Estimated by a model fitted to DFT

| formula | space group | system | theory | migration barrier [eV] |
|---|---|---|---|---|
| 3C-silicon carbide | - | diffusion of C-site N via C vacancies, q=0 | surrogate DFT (r2SCAN) | 3.84 |
| tetragonal zirconia | - | diffusion of Zr-site In via Zr vacancies, q=-5 | estimated DFT (r2SCAN) | 2.77 |
| silicon (Si) | - | diffusion of Si-site In via Si vacancies, q=-2 | surrogate DFT (r2SCAN) | 1.97 |
| Sc2O3 | Ia-3 | Re migration by the vacancy mechanism, bixbyite, on Sc's site, paired with a vacancy of Sc, charge -1 | ML-estimated DFT (r2SCAN) | 3.16 |
| CaF2 | Fm-3m | Pd migration by the interstitial mechanism, fluorite-type, charge +2 | ML-predicted hybrid DFT (HSE06) | 2.02 |
| garnet YAG | - | Se_{i} migration, q=0 | estimated hybrid DFT (HSE06) | 0.84 |
| zinc telluride (ZnTe) | - | Ag_{i} migration, q=+2 | ML-estimated DFT (r2SCAN) | 0.39 |
| germanium (Ge) | - | diffusion of Ge-site O via Ge vacancies, q=+1 | ML-estimated hybrid DFT (HSE06) | 1.51 |
| wurtzite beryllium oxide | - | diffusion of O-site Se via O vacancies, q=+2 | surrogate DFT (r2SCAN) | 3.05 |